Machine-learning estimates, not calculations

ML-r2SCAN+rVV10 gives a film of Cu2CdSiS4(010) [Pmn2_1] on LaOS(110) [Cmce] an interface separation energy of 0.8 J/m2.
ML-r2SCAN+rVV10 predicts that a film of ThN(111) [Fm-3m] on TaO2(100) [P4_2/mnm] has an interface separation energy of 2.6 J/m2.
ML-r2SCAN+rVV10 predicts that a film of SrMg2Bi2(0001) [P-3m1] on RbLuSe2(0001) [R-3m] has an interface separation energy of 0.2 J/m2.
ML-r2SCAN+rVV10 gives Fm-3m PbS(100) on P63/mmc Na3P(0001) an interface separation energy of 0.7 J/m2.
ML-r2SCAN+rVV10 gives a film of YSi(001) [Cmcm] on SrHBr(001) [P4/nmm] (remark: this method failed a lab check: work of separation) an interface separation energy of 0.4 J/m2.
ML-r2SCAN+rVV10 gives Immm V3B4(001) on Fm-3m PrN(100) (remark: this method failed a lab check: work of separation) an interface separation energy of 2.4 J/m2.
ML-r2SCAN+rVV10 predicts that a film of PdAs2(100) [Pa-3] on LaOS(201) [Cmce] (remark: this method failed a lab check: work of separation) has an interface separation energy of 0.9 J/m2.
ML-r2SCAN+rVV10 gives P6/mmm YSi2(10-10) on Pm-3m KMgH3(100) (remark: this method failed a lab check: work of separation) an interface separation energy of 0.5 J/m2.
ML-r2SCAN+rVV10 predicts that a film of Ta3B2(100) [P4/mbm] on TiAl(001) [P4/mmm] has an interface separation energy of 5 J/m2.
ML-r2SCAN+rVV10 gives a film of TiAlN2(001) [P4/mmm] [rock salt (100)] on Zr2Si(001) [I4/mcm] an interface separation energy of 3.4 J/m2.
ML-r2SCAN+rVV10 predicts that Im-3m W(110) on Cmcm TlI(111) (remark: this method failed a lab check: work of separation) has an interface separation energy of 1 J/m2.
ML-r2SCAN+rVV10 gives R-3m Bi2GeTe4(0001) on P63mc CdSe(0001)B an interface separation energy of 0.4 J/m2.
ML-r2SCAN+rVV10 gives a film of Mo(111) [Im-3m] on SrTiO3(100) [Pm-3m] (remark: this method failed a lab check: work of separation) an interface separation energy of 2.3 J/m2.
ML-r2SCAN+rVV10 gives a film of Hf3Si2(111) [P4/mbm] on MgSiN2(120) [Pna2_1] (remark: this method failed a lab check: work of separation) an interface separation energy of 2.3 J/m2.
ML-r2SCAN+rVV10 predicts that a film of ZrO2(100) [P4_2/nmc] on SrIn2P2(0001) [P6_3/mmc] has an interface separation energy of 0.8 J/m2.
ML-r2SCAN+rVV10 predicts that a film of Ta4AlC3(0001) [P6_3/mmc] on WO3(001) [P4/nmm] (remark: this method failed a lab check: work of separation) has an interface separation energy of 2.3 J/m2.